Estimates for ideal, clean interfaces

Task: estimate the ML-estimated r2SCAN+rVV10 result for PbSe(100) (Fm-3m) deposited on TiNiSn(110) (F-43m).
Answer: work of separation W_sep 1.5 J/m^2

Task: estimate the ML-estimated r2SCAN+rVV10 result for Cr3C2(100) (Pnma) deposited on PtP2(100) (Pa-3) (remark: this method failed a lab check: work of separation).
Answer: work of separation W_sep 3.64 J/m^2

Q: What does ML-estimated r2SCAN+rVV10 give for CaAgAs(10-10) (P-62m) deposited on Ar(111) (Fm-3m)?
A: The work of separation W_sep is 0.15 J/m^2.

Task: estimate the ML-estimated r2SCAN+rVV10 result for ThRh3(111) (Pm-3m) deposited on Mo2N(001) (I41/amd).
Answer: work of separation W_sep 3.4 J/m^2